Surrogate-model predictions

We ran ML-estimated r²SCAN+rVV10 on R3̄m RbLaS₂ (101̄4)/I4/mmm Sr₃Ti₂O₇ (001) and found that its work of separation per unit area is 0.63 J m⁻².

We ran ML-estimated r²SCAN+rVV10 on Cu (111) deposited on LaInO₃ (010) (orthorhombic perovskite structure) (remark: this method failed a lab check: a work of adhesion's change between two substrates) and found that its interface separation energy is 2 J m⁻².

We ran ML-estimated r²SCAN+rVV10 on P6/mmm VB2(10-12) on I41/amd MoB(001) and found that its work of separation per unit area is 5.05 J m⁻².

When P42/mnm MoO2(101) on P4/mmm NbRu(111) is calculated with ML-estimated r²SCAN+rVV10, the work of separation per unit area is 3.35 J m⁻².

When Pca2₁ ZrO₂ (100)/R3̄m Sb₂Te₂Se (0001) is calculated with ML-estimated r²SCAN+rVV10, the work of separation per unit area is 0.32 J m⁻².

When Fm3̄m Rh (111)/C2/m TaSb₂ (101̄) is calculated with ML-estimated r²SCAN+rVV10, the work of separation per unit area is 2.7 J m⁻².

When La (001) deposited on LaAlO₃ (112̄0) (rhombohedral perovskite structure) is calculated with ML-estimated r²SCAN+rVV10 (remark: this method failed a lab check: a work of adhesion's change between two substrates), the interface separation energy is 1.43 J m⁻².

We ran ML-estimated r²SCAN+rVV10 on P4/mmm CuAu(101) on P21/c As2Se3(010) (remark: this method failed a lab check: work of separation) and found that its work of separation per unit area is 0.74 J m⁻².

We ran ML-estimated r²SCAN+rVV10 on Pbcn Mo₂C (111)/Fm3̄m Pd (111) and found that its work of separation per unit area is 4.21 J m⁻².

We ran ML-estimated r²SCAN+rVV10 on Aea2 Si₂CN₄ (100)/Im3̄ IrAs₃ (110) and found that its work of separation per unit area is 1.11 J m⁻².

We ran ML-estimated r²SCAN+rVV10 on Pm-3m TiRu(110) on Pbcn Mo2C(101) and found that its work of separation per unit area is 4.5 J m⁻².

We ran ML-estimated r²SCAN+rVV10 on Cmcm NiB (010)/R3̄m Bi₂Te₂S (0001) (remark: this method failed a lab check: work of separation) and found that its work of separation per unit area is 0.68 J m⁻².

When Pm-3m LaMg(100) on I4/mcm Mo2B(101) is calculated with ML-estimated r²SCAN+rVV10, the work of separation per unit area is 2.89 J m⁻².

We ran ML-estimated r²SCAN+rVV10 on P3̄m1 TiTe₂ (0001)/Cmcm ZrSi (001) and found that its work of separation per unit area is 1.07 J m⁻².

When P6/mmm YCu₅ (112̄1)/Pnma IrSi (101) is calculated with ML-estimated r²SCAN+rVV10, the work of separation per unit area is 3.18 J m⁻².

When Fddd Sc₂S₃ (001)/R3̄m CdCN₂ (011̄2) is calculated with ML-estimated r²SCAN+rVV10, the work of separation per unit area is 1.24 J m⁻².

We ran ML-estimated r²SCAN+rVV10 on I4/m Ti₅Te₄ (110)/I4̄2d AgInSe₂ (101) (remark: this method failed a lab check: work of separation) and found that its work of separation per unit area is 0.64 J m⁻².

When Fm-3m Ni(110) on P-4m2 AlGaAs2(112) [zincblende (110)] is calculated with ML-estimated r²SCAN+rVV10 (remark: this method failed a lab check: work of separation), the work of separation per unit area is 2.56 J m⁻².

We ran ML-estimated r²SCAN+rVV10 on Cmcm LaRh (010)/P6₃/mmc Ru₂B₃ (101̄2) and found that its work of separation per unit area is 2.95 J m⁻².

When P63/mmc Mg(0001) on R-3c GaF3(01-12) is calculated with ML-estimated r²SCAN+rVV10 (remark: this method failed a lab check: work of separation), the work of separation per unit area is 1.85 J m⁻².

When I4/mmm WSi₂ (001)/I4/mcm SrS₂ (001) is calculated with ML-estimated r²SCAN+rVV10 (remark: this method failed a lab check: work of separation), the work of separation per unit area is 2.39 J m⁻².

We ran ML-estimated r²SCAN+rVV10 on Pm3̄n V₃Si (100)/P3̄m1 Ho₂O₂Se (0001) (remark: this method failed a lab check: work of separation) and found that its work of separation per unit area is 2.05 J m⁻².

When I4̄2m V₃S (101)/Pm3̄m NdZn (111) is calculated with ML-estimated r²SCAN+rVV10, the work of separation per unit area is 2.82 J m⁻².